Surrogate-model predictions

crystal; method; remark; result
Pa-3 CuS2(110) on F-43m CdS(110); ML-predicted r2SCAN+rVV10; this method failed a lab check: work of separation; work of interfacial separation 0.93 J/m²
CaMoO4(001) (scheelite structure) with an Al(001) overlayer; ML-predicted r2SCAN+rVV10; this method failed a lab check: a work of adhesion's change between two substrates; work of separation (WoS) 0.92 J/m²